formula, symmetry, system, theory, formation energy [eV]
NbAs2, "Immm, No. 71", "V_As⁰, As-rich", ML-r²SCAN, 2.40
Ge3As2Se3, P1, "neutral Se vacancy, Se-rich", ML-r²SCAN+rVV10, 1.49
PbSc2O4, "Pnma, No. 62", "V_O⁰, O-rich", ML-r²SCAN, 5.36
Ru3Zn, "P6_3/mmc, No. 194", "V_Zn⁰, Zn-rich", ML-r²SCAN, 1.96
Hf3Co2, "Pnma, No. 62", "V_Hf⁰, Hf-rich", ML-r²SCAN, 2.81
WP, "P-6m2, No. 187", "V_P⁰, P-rich", ML-r²SCAN, 3.25
YZrN2, R-3m, "neutral N vacancy, N-rich", ML-r²SCAN, 4.26
Ca2PtLi, "P2_1/m, No. 11", "V_Li⁰, Li-rich", ML-r²SCAN, 0.69
Ca8As4Br3Cl, "R-3m, No. 166", "V_Br⁰, Br-rich", ML-r²SCAN+rVV10, 4.35
ZnGeO3, "R-3, No. 148", "V_O⁰, O-rich", ML-r²SCAN, 4.80
YCuSnS3, "Ama2, No. 40", "V_Cu⁰, Cu-rich", ML-r²SCAN+rVV10, 0.72
Cu2HgGeTe3Se, "Cm, No. 8", "V_Cu⁰, Cu-rich", ML-r²SCAN+rVV10, 0.12